{"formula": "B2 ThTe(110) on a tetragonal Ba2ZnN2(110) substrate", "xc": "ML-r2SCAN+rVV10 with HSE06 band edges", "remark": "this method failed a lab check", "Schottky barrier to the conduction band [eV]": -0.21}
{"formula": "TiAl3-type NbGa3(101) on a hexagonal GaN(0001)A substrate, lattice match 2", "xc": "ML-r2SCAN+rVV10 with HSE06 band edges", "remark": "this method failed a lab check", "Schottky barrier to the conduction band [eV]": 1.10}
{"formula": "rhombohedral Ti2O3(0001) on a TiO2(110) [P42/mnm] substrate", "xc": "ML-r2SCAN+rVV10 with HSE06 band edges", "remark": "this method failed a lab check", "Schottky barrier to the conduction band [eV]": 0.34}
{"formula": "tetragonal Ba2Nb5O9(001) on an orthorhombic CaH2(011) substrate", "xc": "ML-r2SCAN+rVV10 with HSE06 band edges", "remark": "this method failed a lab check", "Schottky barrier to the conduction band [eV]": 1.51}
{"formula": "P63/mmc Zr(0001) on Pmn21 Cu2ZnSiS4(110)", "xc": "ML-r2SCAN+rVV10 with HSE06 band edges", "remark": "this method failed a lab check", "Schottky barrier to the conduction band [eV]": 1.24}
{"formula": "trigonal TiTe2(0001) on an orthorhombic ThSe2(100) substrate", "xc": "ML-r2SCAN+rVV10 with HSE06 band edges", "remark": "this method failed a lab check", "Schottky barrier to the conduction band [eV]": 0.09}
{"formula": "cubic RuAl(110) on a zircon-type HfSiO4(101) substrate", "xc": "ML-r2SCAN+rVV10 with HSE06 band edges", "remark": "this method failed a lab check", "Schottky barrier to the conduction band [eV]": 3.64}
{"formula": "Pm-3n V3Sn(100) on P63/mmc WS2(0001)", "xc": "ML-r2SCAN+rVV10 with HSE06 band edges", "remark": "this method failed a lab check", "Schottky barrier to the conduction band [eV]": 0.68}
{"formula": "Fd-3m ScNi2(110) on P42/mnm GeO2(101)", "xc": "ML-r2SCAN+rVV10 with HSE06 band edges", "remark": "this method failed a lab check", "Schottky barrier to the conduction band [eV]": 0.29}
{"formula": "Chevrel-phase Mo3Te4(10-11) on a cubic LaAlO3(110) substrate", "xc": "ML-r2SCAN+rVV10 with HSE06 band edges", "remark": "this method failed a lab check", "Schottky barrier to the conduction band [eV]": 2.04}
{"formula": "bct In(110) on a cubic CuI(111)B substrate, lattice match 3", "xc": "ML-r2SCAN+rVV10 with HSE06 band edges", "remark": "this method failed a lab check", "Schottky barrier to the conduction band [eV]": 1.82}
{"formula": "Co2Si-type Ni2Ge(001) on a rhombohedral Ga2O3(01-12) substrate", "xc": "ML-r2SCAN+rVV10 with HSE06 band edges", "remark": "this method failed a lab check", "Schottky barrier to the conduction band [eV]": 1.17}
{"formula": "hexagonal Hf(0001) on a rhombohedral Al4C3(0001) substrate", "xc": "ML-r2SCAN+rVV10 with HSE06 band edges", "remark": "this method failed a lab check", "Schottky barrier to the conduction band [eV]": 0.60}
{"formula": "CsCl-type HoRh(110) on a tetragonal BaAl2Te4(100) substrate", "xc": "ML-r2SCAN+rVV10 with HSE06 band edges", "remark": "this method failed a lab check; 4f levels left out", "Schottky barrier to the conduction band [eV]": 0.30}
{"formula": "trigonal Ti2O(01-11) on an InSe(0001) [P63/mmc] substrate", "xc": "ML-r2SCAN+rVV10 with HSE06 band edges", "remark": "this method failed a lab check", "Schottky barrier to the conduction band [eV]": 0.59}
{"formula": "rhombohedral Sb(0001) on an orthorhombic CaSnO3(001) substrate", "xc": "ML-r2SCAN+rVV10 with HSE06 band edges", "remark": "this method failed a lab check", "Schottky barrier to the conduction band [eV]": 0.77}
{"formula": "hexagonal MnAs(10-10) on a tetragonal ScVO4(101) substrate", "xc": "ML-r2SCAN+rVV10 with HSE06 band edges", "remark": "this method failed a lab check", "Schottky barrier to the conduction band [eV]": 0.77}
{"formula": "tetragonal TiAl(101) on an orthorhombic Ba3P4(010) substrate", "xc": "ML-r2SCAN+rVV10 with HSE06 band edges", "remark": "this method failed a lab check", "Schottky barrier to the conduction band [eV]": 0.37}
{"formula": "rutile-type RuO2(110) on a cubic Y2O3(110) substrate", "xc": "ML-r2SCAN+rVV10 with HSE06 band edges", "remark": "this method failed a lab check", "Schottky barrier to the conduction band [eV]": 3.36}
{"formula": "cubic V3Sn(100) on a cubic C(110) substrate", "xc": "ML-r2SCAN+rVV10 with HSE06 band edges", "remark": "this method failed a lab check", "Schottky barrier to the conduction band [eV]": 4.10}
{"formula": "cubic TiN(100) on a monoclinic XeF3(10-1) substrate", "xc": "ML-r2SCAN+rVV10 with HSE06 band edges", "remark": "this method failed a lab check", "Schottky barrier to the conduction band [eV]": 1.51}
{"formula": "bcc Cr(110) on a cubic MgAl2O4(110) substrate", "xc": "ML-r2SCAN+rVV10 with HSE06 band edges", "remark": "this method failed a lab check", "Schottky barrier to the conduction band [eV]": 2.88}
{"formula": "B1 ErAs(100) on a mullite-type Bi2Al4O9(010) substrate", "xc": "ML-r2SCAN+rVV10 with HSE06 band edges", "remark": "this method failed a lab check; 4f levels left out", "Schottky barrier to the conduction band [eV]": 0.92}
{"formula": "cubic Yb(111) on a rhombohedral Sr3P2O8(0001) substrate", "xc": "ML-r2SCAN+rVV10 with HSE06 band edges", "remark": "this method failed a lab check", "Schottky barrier to the conduction band [eV]": 1.73}
{"formula": "body-centered cubic W(100) on a cubic BaTe(100) substrate", "xc": "ML-r2SCAN+rVV10 with HSE06 band edges", "remark": "this method failed a lab check", "Schottky barrier to the conduction band [eV]": 0.15}
{"formula": "monoclinic TaSb2(20-1) on a hexagonal ZnO(11-20) substrate", "xc": "ML-r2SCAN+rVV10 with HSE06 band edges", "remark": "this method failed a lab check", "Schottky barrier to the conduction band [eV]": 0.12}
{"formula": "R-3c LaCuO3(10-14) on R-3m NaYS2(0001)", "xc": "ML-r2SCAN+rVV10 with HSE06 band edges", "remark": "this method failed a lab check", "Schottky barrier to the conduction band [eV]": 2.64}
{"formula": "cubic LaNi2(111) on a trigonal SrMg2As2(0001) substrate", "xc": "ML-r2SCAN+rVV10 with HSE06 band edges", "remark": "this method failed a lab check", "Schottky barrier to the conduction band [eV]": 0.51}
{"formula": "bcc Cr(111) on a hexagonal InN(10-10) substrate", "xc": "ML-r2SCAN+rVV10 with HSE06 band edges", "remark": "this method failed a lab check", "Schottky barrier to the conduction band [eV]": -0.81}
{"formula": "inverse perovskite Ti3InN(111) on a polar orthorhombic ZrO2(100) substrate", "xc": "ML-r2SCAN+rVV10 with HSE06 band edges", "remark": "this method failed a lab check", "Schottky barrier to the conduction band [eV]": 1.03}
{"formula": "Pm-3n Nb3Te(100) on P-4m2 AlGaAs2(112) [zincblende (110)], fit 2", "xc": "ML-r2SCAN+rVV10 with HSE06 band edges", "remark": "this method failed a lab check", "Schottky barrier to the conduction band [eV]": 0.91}
{"formula": "trigonal Co2AlSi2(01-11) on a trigonal MgO2H2(0001) substrate, lattice match 2", "xc": "ML-r2SCAN+rVV10 with HSE06 band edges", "remark": "this method failed a lab check", "Schottky barrier to the conduction band [eV]": 4.54}